Formula & Theory & Remark & Formation energy E_f [eV atom⁻¹] \\
\hline
amorphous Zr-Hf-Y-O (cation ratio Zr:Hf:Y = 48:31:21) & ML-r2SCAN+rVV10 & a learned potential made the glass & -3.7 \\
amorphous Si/Ti-doped Al2O3 (15 cation % Si and 7 cation % Ti) & ML-r2SCAN+rVV10 & a learned potential made the glass & -3.2 \\
amorphous Ca-Si-Al-B-O (cation ratio Ca:Si:Al:B = 38:25:22:15) & ML-r2SCAN+rVV10 & a learned potential made the glass & -3.1 \\
amorphous Zn-Si-Ta-O (cation ratio Zn:Si:Ta = 73:17:10) & ML-r2SCAN+rVV10 & a learned potential made the glass & -2.1 \\
amorphous antimony-sulfur (41 at.% Sb and 59 at.% S) & ML-r2SCAN+rVV10 & a learned potential made the glass & -0.2 \\
amorphous Ba39C50Co11 at 2.428 g/cm³ & ML-r2SCAN+rVV10 & a learned potential made the glass & -0.2 \\
amorphous Nb-doped HfO2 (17 cation % Nb) & ML-r2SCAN+rVV10 & a learned potential made the glass & -3.6 \\
amorphous Ti4Te5Se & ML-r2SCAN+rVV10 & a learned potential made the glass & -0.6 \\
amorphous W82Si18 oxide & ML-r2SCAN+rVV10 & a learned potential made the glass & -2.3 \\
iron-nickel-titanium-yttrium glass (62 at.% Fe, 17 at.% Ni, 15 at.% Ti and 6 at.% Y) & ML-DFT-r2SCAN & a learned potential made the glass & 0.0 \\
amorphous Sn-Ga-Zr-O (cation ratio Sn:Ga:Zr = 53:34:13) & ML-r2SCAN+rVV10 & a learned potential made the glass & -2.1 \\
amorphous Si20.6Al10.1B9.7O37.6N22.1 & ML-r2SCAN+rVV10 & a learned potential made the glass & -2.2 \\
amorphous Ta66Si19Al15 oxide & ML-r2SCAN+rVV10 & a learned potential made the glass & -3.0 \\
amorphous gallium-tellurium-selenium (26 at.% Ga, 13 at.% Te and 61 at.% Se) & ML-r2SCAN+rVV10 & a learned potential made the glass & -0.3 \\
amorphous Al77Gd23 oxynitride with 70% N & ML-r2SCAN+rVV10 & a learned potential made the glass & -2.0 \\
amorphous Hf-Al-Zr-O (cation ratio Hf:Al:Zr = 46:41:13) & ML-r2SCAN+rVV10 & a learned potential made the glass & -3.5 \\
amorphous aluminum-silicon-nitrogen-hydrogen (51 at.% Al, 18 at.% Si, 20 at.% N and 11 at.% H, 2.419 g/cc) & ML-r2SCAN+rVV10 & a learned potential made the glass & -0.4 \\
amorphous germanium-antimony-selenium (48 at.% Ge, 41 at.% Sb and 11 at.% Se) & ML-r2SCAN+rVV10 & a learned potential made the glass & 0.1 \\
iron-yttrium-silicon glass (62 at.% Fe, 15 at.% Y and 23 at.% Si) & ML-DFT-r2SCAN & a learned potential made the glass & -0.1 \\
amorphous Si-Ca-O (cation ratio Si:Ca = 55:45) & ML-r2SCAN+rVV10 & a learned potential made the glass & -3.2 \\
amorphous Ti48Si32Al20 oxide & ML-r2SCAN+rVV10 & a learned potential made the glass & -3.1 \\
amorphous gallium-arsenic-sulfur (44 at.% Ga, 23 at.% As and 33 at.% S) & ML-r2SCAN+rVV10 & a learned potential made the glass & -0.5 \\
amorphous Ca62Hf24Mg10Pd4 & ML-DFT-r2SCAN & a learned potential made the glass & 0.1 \\
amorphous Ag37Ge24Te39 & ML-r2SCAN+rVV10 & a learned potential made the glass & 0.1 \\